Surrogate-model predictions

monoclinic ZrO2, Hf substituting for Zr paired with substitutional W on the Zr sublattice by estimated HSE06 → binding energy associated with Hf_Zr(0) + W_Zr(+1) → Hf_Zr–W_Zr(+1) 0.03 eV
rutile GeO2 (space group P42/mnm), nearest-neighbor pair of a H_i interstitial and tantalum substituting for germanium by ML-HSE06 → binding energy in the neutral charge state 0.06 eV
beta-Ga2O3, Be at a Ga site next to C replacing a Ga atom by ML-HSE06 → binding energy with the Fermi level at the host's own trapped hole's level 0.49 eV
monoclinic HfO2, Ta_Hf-Te_O complex by ML-HSE06 → complex binding energy for total charge -1 0.94 eV
bixbyite In2O3, Nb occupying one In site next to the F_O substitutional defect by ML-predicted HSE06 → complex binding energy, F_O(+1) + Nb_In(+2) → F_O–Nb_In(+3) -0.78 eV
Si-I, extra Li atom between lattice sites next to a single As atom replacing Si by surrogate HSE06 → charge-neutral pair binding energy 0.04 eV
C (space group Fd-3m), nearest-neighbor pair of an extra, interstitial chlorine atom and a missing carbon atom by ML-HSE06 → binding energy of the neutral pair 8.35 eV
α-quartz SiO2 (space group P3221), Re on the Si site next to substitutional S on the O sublattice by surrogate HSE06 → energy lowering upon pairing, Re_Si(+2) + S_O(+1) → Re_Si–S_O(+3) -0.04 eV
4H-SiC (space group P63mc), Pd on Si's site next to Ti on Si's site by ML-predicted HSE06 → binding energy for all-neutral constituents 0.14 eV
wurtzite GaN (space group P63mc), Mg_Ga-Y_Ga complex by ML-estimated HSE06 → binding energy for E_F pinned at the conduction band's bottom 0.01 eV
HfZrO4 (space group Pc), complex of Mg on the Zr site and the Zr vacancy, an ordered alloy by ML-HSE06 → binding energy for Mg_Zr(-1) + v_Zr(0) → Mg_Zr–v_Zr(-1) 1.24 eV
germanium, B on Ge's site next to Pt on Ge's site by surrogate HSE06 → binding energy (positive if they attract) (Fermi level at the valence band's top) 0.2 eV